Estimates, from a fitted model

ML-estimated band gap [eV]:
TiIn4SO7 is 2.5
Gd2NiO4 is 3.5
LuSrCuO3 (Cmcm) is 3.5
AgCl0.25F0.75 is 2.8
TiSe0.5S1.5 is 0.47
Eu3Ag2Pb2S8 is 1.3
Sb1.98As0.02Se3 is 1.1
As0.8Ga0.77In0.23P0.2 is 1.5